compound; theory; remark; density [g/cm³]
amorphous Sc50Hf31Al19 oxynitride with 50% N; ML-r2SCAN+rVV10; a learned potential made the glass; 5.90
AlBOxNy glass (Al:B = 55:45, O:N = 70:30); ML-r2SCAN+rVV10; a learned potential made the glass; 2.68